Estimated by a model fitted to DFT

| formula | theory | remark | work of separation [J/m²] |
|---|---|---|---|
| R-3m YOF(01-12)/P-6m2 GaSe(0001) interface | estimated r²SCAN+rVV10 | - | 0.42 |
| Fm-3m YH₂(111)/Fm-3m Ir₂P(110) interface | estimated r²SCAN+rVV10 | - | 2.75 |
| Pm-3m Ni₃Ge(110)/Pnma Ni₂Si(001) interface | estimated r²SCAN+rVV10 | - | 5.51 |
| I4₁/amd Sn(101)/P4/mbm Hf₃Ge₂(100) interface | estimated r²SCAN+rVV10 | - | 2.39 |
| Pm-3m Sc₃InN(100)/P4/nmm SnO(001) interface | estimated r²SCAN+rVV10 | this method failed a lab check: work of separation | 0.82 |
| Tl(0001) on YTaO4(010) (M′-fergusonite structure) | estimated r²SCAN+rVV10 | this method failed a lab check: a work of adhesion's change between two substrates | 0.48 |
| Pnma CaSnO₃(100)/Pnma YF₃(010) interface | estimated r²SCAN+rVV10 | - | 1.44 |
| P4/mbm V₃B₂(201)/Im-3m Li(110) interface | estimated r²SCAN+rVV10 | - | 2.14 |
| F-43m BeTe(111)A/F-43m GaAs(111)A interface | estimated r²SCAN+rVV10 | - | 1.21 |
| Fm-3m Cu(110)/P2₁/c La₂Si₂O₇(001) interface | estimated r²SCAN+rVV10 | this method failed a lab check: work of separation | 0.89 |
| P-6m2 WC(11-20)/Pm-3m ScAl₃(100) interface | estimated r²SCAN+rVV10 | - | 3.58 |
| Pm-3m BaSnO₃(110)/Pnma CaZrO₃(001) interface | estimated r²SCAN+rVV10 | - | 3.07 |
| P6/mmm YSi2(11-20) on Immm V3B4(112) | estimated r²SCAN+rVV10 | - | 2.72 |
| I4/mcm Ta₂Si(211)/Fm-3m Pt(100) interface | estimated r²SCAN+rVV10 | - | 5.63 |
| P2₁/m V₂O₅(001)/P-3m1 Pr₂O₂S(0001) interface | estimated r²SCAN+rVV10 | - | 0.96 |
| P4/nmm InBi(001)/Fd-3m Si(111) interface | estimated r²SCAN+rVV10 | this method failed a lab check: work of separation | 1.23 |
| Pm-3m SmRh(100)/Pm-3m Sc₃InN(110) interface | estimated r²SCAN+rVV10 | - | 3.16 |
| Pm-3n V₃Sn(100)/Fm-3m Pt(100) interface | estimated r²SCAN+rVV10 | - | 5.34 |
| Im-3m Nb(100)/Fm-3m Co₂MnGa(110) interface | estimated r²SCAN+rVV10 | - | 4.19 |
| MoB₂(10−14) (rhombohedral MoB₂ type) covered by Ru(0001) | estimated r²SCAN+rVV10 | this method has passed no lab check, and failed one on pairs that react | 4.28 |
| Pm-3m ThRh₃(111)/Pnma K₂SO₄(100) interface | estimated r²SCAN+rVV10 | this method failed a lab check: work of separation | 0.8 |
| Pnnm CrB4(001) on P42/mnm ZnF2(101) | estimated r²SCAN+rVV10 | this method failed a lab check: work of separation | 1.58 |
| I4/m Zr₅Te₄(100)/C2/m Pt₃Si(10-1) interface | estimated r²SCAN+rVV10 | - | 1.68 |
| Fd-3m MgAl₂O₄(111)/Pna2₁ MgGeN₂(010) interface | estimated r²SCAN+rVV10 | - | 2.33 |